Within ML-HSE06, C8H5F3N2 (P32, no. 145) is found to have a predicted E_g^dir (with SOC) of 4.21 eV.
LiMgIrH6 (P-43m, no. 215) was studied in ML-r2SCAN, where its predicted E_g^dir (with SOC) equals 4.06 eV.
Within ML-HSE06, MgBe3Nb2V6O24 (C2, no. 5) is found to have a predicted E_g^dir (with SOC) of 4.20 eV.
TlCl2 (I41/a) was studied in ML-HSE06, where its predicted E_g^dir (with SOC) equals 3.13 eV.
TlLi2GaS4 (I-43m, no. 217) was studied in ML-HSE06, where its predicted E_g^dir (with SOC) equals 2.74 eV.
Within ML-r2SCAN+rVV10, Nb3S6Cl2O4 (C2/m) is found to have a predicted E_g^dir (with SOC) of 1.24 eV.
Within ML-HSE06, Bi3GaS6 (R3m, no. 160) is found to have a predicted E_g^dir (with SOC) of 0.99 eV.
Within ML-r2SCAN, PbVO2(TcO3)F (Pbca, no. 61) is found to have a predicted E_g^dir (with SOC) of 1.45 eV.
C6H4N2O7Pa (C2, no. 5) was studied in ML-r2SCAN+rVV10, where its predicted E_g^dir (with SOC) equals 2.91 eV.
C6H8Cl8N4Sn (Pnnm, no. 58) was studied in ML-r2SCAN+rVV10, where its predicted E_g^dir (with SOC) equals 3.04 eV.
Within ML-HSE06, Ba2CdZnO2Se2 (P3m1, no. 156) is found to have a predicted E_g^dir (with SOC) of 2.65 eV.
Within ML-r2SCAN, TlCu6SiAg4F21 (P-1) is found to have a predicted E_g^dir (with SOC) of 1.04 eV.
Rb5LiO2Se (P4/mmm, no. 123) was studied in ML-r2SCAN+rVV10, where its predicted E_g^dir (with SOC) equals 1.06 eV.
Within ML-r2SCAN+rVV10, CaAcInS4 (P21/m) is found to have a predicted E_g^dir (with SOC) of 2.09 eV.
ZnNbPO6 (P3, no. 143) was studied in ML-r2SCAN, where its predicted E_g^dir (with SOC) equals 3.46 eV.
SrSnSiO4 (P21/m) was studied in ML-r2SCAN, where its predicted E_g^dir (with SOC) equals 3.46 eV.